Surrogate-model predictions.

AuNiSi$_{2}$ in P$\bar{3}$m1 | ML-r2SCAN | E$_{coh}$ (SOC): 4.55 eV per atom
Sb$_{2}$Se in P4/nmm | ML-r2SCAN+rVV10 | E$_{coh}$ (SOC): 2.76 eV per atom
MnK$_{6}$Te$_{4}$ in P6$_{3}$mc | ML-r2SCAN+rVV10 | E$_{coh}$ (SOC): 2.75 eV per atom
RhLaTe in P3m1 | ML-r2SCAN | E$_{coh}$ (SOC): 5.01 eV per atom
H2SeCl6 in C2/c | ML-r2SCAN+rVV10 | E$_{coh}$ (SOC): 2.24 eV per atom
Ce$_{2}$BaSe$_{4}$ in Pnma | ML-r2SCAN+rVV10 | E$_{coh}$ (SOC): 5.23 eV per atom
CsK$_{2}$Rb$_{3}$Cl$_{6}$ in C2/m | ML-r2SCAN+rVV10 | E$_{coh}$ (SOC): 3.35 eV per atom
Zn$_{3}$Rh$_{2}$Sr$_{2}$ in C2/m | ML-r2SCAN | E$_{coh}$ (SOC): 3.07 eV per atom
Pt$_{2}$PbO$_{4}$ in I4$_{1}$/a | ML-r2SCAN | E$_{coh}$ (SOC): 4.17 eV per atom
Nb$_{2}$AgS$_{4}$ in C2/m | ML-r2SCAN | E$_{coh}$ (SOC): 4.97 eV per atom
U$_{3}$SeH$_{4}$Cl$_{3}$ in P3m1 | ML-r2SCAN+rVV10 | E$_{coh}$ (SOC): 4.28 eV per atom
Rh$_{4}$InTe$_{8}$ in F$\bar{4}$3m | ML-r2SCAN+rVV10 | E$_{coh}$ (SOC): 3.68 eV per atom
BaH2N in P-1 | ML-r2SCAN+rVV10 | E$_{coh}$ (SOC): 3.56 eV per atom
Rh$_{8}$Pt$_{8}$Ru$_{7}$IrTa$_{8}$ in P$\bar{4}$3m | ML-r2SCAN | E$_{coh}$ (SOC): 6.61 eV per atom
Na$_{6}$RuCo in C2/m | ML-r2SCAN | E$_{coh}$ (SOC): 1.93 eV per atom
ordered Ta$_{3}$Al$_{4.5}$Ga$_{3.5}$ in Im$\bar{3}$m | ML-r2SCAN | E$_{coh}$ (SOC): 4.55 eV per atom
Ir$_{10}$Ag$_{6}$Ni$_{4}$Sc$_{35}$ in Imm2 | ML-r2SCAN | E$_{coh}$ (SOC): 4.94 eV per atom
ThOs2P2 in P4/nmm | ML-r2SCAN+rVV10 | E$_{coh}$ (SOC): 6.59 eV per atom
ZnCo$_{9}$Zr$_{2}$ in P4$_{2}$/mmc | ML-r2SCAN | E$_{coh}$ (SOC): 4.61 eV per atom
HgRbCaF in P2$_{1}$/m | ML-r2SCAN | E$_{coh}$ (SOC): 2.90 eV per atom
HfZr2Ni2Ti2As4 in Pm | ML-r2SCAN | E$_{coh}$ (SOC): 5.29 eV per atom
Mg$_{2}$AgO$_{4}$ in C2/m | ML-r2SCAN | E$_{coh}$ (SOC): 4.09 eV per atom
Nb4ScPt5 in P4/mmm | ML-r2SCAN | E$_{coh}$ (SOC): 6.34 eV per atom
CaPdBi2 in P4/mmm | ML-r2SCAN+rVV10 | E$_{coh}$ (SOC): 3.22 eV per atom